Surrogate-model predictions

| Crystal | Symmetry | Case | Method | Result |
|---|---|---|---|---|
| zinc-blende GaAs | - | nearest-neighbour pair of the Sn_Ga substitutional defect and As occupying one Ga site | estimated HSE06 | binding energy associated with As_Ga(+2) + Sn_Ga(+1) → As_Ga–Sn_Ga(+3) -0.58 eV |
| wurtzite GaN | - | Zr at a site normally held by Ga and the S-on-N substitution on neighbouring sites | ML-estimated HSE06 | binding energy with pair and constituents neutral -0.73 eV |
| beta-Ga2O3 | - | single C atom replacing O next to the V_Ga defect | ML-predicted HSE06 | binding energy for C_O(+2) + v_Ga(-3) → C_O–v_Ga(-1) 3.88 eV |
| bixbyite Y2O3 | - | complex of Ge on the Y site and a Ta atom occupying an Y site | ML-predicted HSE06 | binding energy when E_F lies at mid-gap 0.11 eV |
| 2H-WSe2 | - | complex of an extra, interstitial C atom and a N interstitial | surrogate HSE06 | equilibrium binding energy at mid-gap 2.53 eV |
| 2H-WS2 | - | single Al atom replacing W and the Te-on-S substitution side by side | surrogate HSE06 | binding energy associated with Al_W(-2) + Te_S(0) → Al_W–Te_S(-2) 0.21 eV |
| SiGe, ordered as zinc blende (the real alloy is random) | - | complex of a V_Si vacancy and interstitial Fe | ML-estimated HSE06 | binding energy (Fermi level at mid-gap) 1.32 eV |
| HfO2 | Pca21 | interstitial N atom directly beside the V_O defect | surrogate HSE06 | E_B (neutral) 2.85 eV |
| zinc-blende InP | F-43m | Te_P-Cu_i complex | estimated HSE06 | binding energy of the pair in charge state +2 -0.3 eV |
| diamond-cubic Ge | - | Sb occupying one Ge site next to interstitial N | ML-predicted HSE06 | energy gain upon Sb_Ge(+1) + N_i(+1) → Sb_Ge–N_i(+2) -0.05 eV |
| InGaZnO4 | P2/m | Cd on Ga's site next to P on Zn's site, an ordered alloy | ML-HSE06 | binding energy evaluated at mid-gap 1.21 eV |
| zircon (ZrSiO4) | - | Na on Zr's site next to Sr on Zr's site | estimated HSE06 | defect-pair binding energy for Na_Zr(-3) + Sr_Zr(-2) → Na_Zr–Sr_Zr(-5) -1.68 eV |
| zinc-blende GaSb | - | nearest-neighbour configuration of Ni at an interstitial site and the Ni interstitial | surrogate HSE06 | binding energy (positive if they attract) (between neutral defects) 0.11 eV |
| monoclinic ZrO2 | - | nearest-neighbor pair of substitutional fluorine on the oxygen sublattice and a silver atom occupying a zirconium site | estimated HSE06 | binding energy for all-neutral constituents 4.9 eV |
| zinc-blende ZnTe | - | W substituting for Zn next to interstitial F | surrogate HSE06 | binding energy with the Fermi level at mid-gap 0.36 eV |
| orthorhombic Si2N2O | - | Zr atom occupying a Si site next to the O vacancy | ML-estimated HSE06 | reaction energy gain for Zr_Si(0) + v_O(0) → Zr_Si–v_O(0) 0.86 eV |
| MgO | Fm-3m | nearest-neighbour pair of a single P atom replacing O and P at a site normally held by O | estimated HSE06 | energy lowering upon pairing, P_O(-1) + P_O(-1) → P_O–P_O(-2) 0.05 eV |
| litharge-type SnO | - | nearest-neighbor pair of magnesium substituting for tin and fluorine replacing an oxygen atom | surrogate HSE06 | binding energy (positive if they attract) (F_O(+1) + Mg_Sn(0) → F_O–Mg_Sn(+1)) 0.22 eV |
| wurtzite AlN | - | nearest-neighbour configuration of a single Mn interstitial and Mn occupying one Al site | ML-HSE06 | binding energy of the neutral pair 2.53 eV |
| silicon | - | interstitial Mn next to P on the Si sublattice | surrogate HSE06 | binding energy for P_Si(+1) + Mn_i(0) + e⁻ → P_Si–Mn_i(0) 0.38 eV |
| rhombohedral LaAlO3 | R-3c | complex of Li in place of one Al atom and a vacancy on the La site | estimated HSE06 | binding energy (positive if they attract) (Fermi level at the conduction band's bottom) -1 eV |
| α-Al2O3 | - | Zn_Al substitutional defect with B at a site normally held by Al as its nearest neighbour | ML-HSE06 | stabilization energy of the pair in B_Al(0) + Zn_Al(-1) → B_Al–Zn_Al(-1) 0.21 eV |
| β-Si3N4 | - | single Ge atom replacing Si as a nearest neighbour of a single Ca atom replacing Si | surrogate HSE06 | binding energy (positive if they attract) (Ca_Si(-1) + Ge_Si(0) → Ca_Si–Ge_Si(-1)) 0.09 eV |
| zinc-blende GaP | F-43m | C_P-Si_Ga pair | estimated HSE06 | binding energy for E_F pinned at the valence band's top 0.61 eV |
| bixbyite In2O3 | Ia-3 | Li_In-Cl_i pair | ML-predicted HSE06 | binding energy of the pair in charge state +1 1.27 eV |
| zinc-blende ZnSe | - | titanium replacing a zinc atom paired with a zinc interstitial | ML-HSE06 | binding energy (positive if they attract) (Ti_Zn(+2) + Zn_i(+2) → Ti_Zn–Zn_i(+4)) -1.37 eV |
| zircon-type HfSiO4 | - | complex of substitutional C on the Si site and Zn at a site normally held by Hf at nearest-neighbour separation | ML-HSE06 | reaction energy gain for C_Si(0) + Zn_Hf(-1) → C_Si–Zn_Hf(-1) 0.99 eV |
| bromellite (BeO) | - | Cl interstitial immediately neighbouring the S_O substitutional defect | ML-HSE06 | reaction energy gain for S_O(0) + Cl_i(+1) → S_O–Cl_i(+1) 0.89 eV |
| zinc-blende CdTe | - | nearest-neighbour pair of the Be_i defect and an interstitial Mn atom | ML-predicted HSE06 | binding energy of the +1 complex 0.52 eV |
| HfZrO4 | Pc | Al on Zr's site next to a vacancy of O, an ordered alloy | ML-predicted HSE06 | stabilization energy of the pair in Al_Zr(-1) + v_O(0) → Al_Zr–v_O(-1) 0.18 eV |
| anatase TiO2 | - | O_Ti-Na_i pair | ML-estimated HSE06 | binding energy of the pair in charge state 0 0.89 eV |
| CuAu-type InGaAs2 | - | O_As-V_As complex, an ordered alloy | ML-predicted HSE06 | binding energy of the pair in charge state 0 0.35 eV |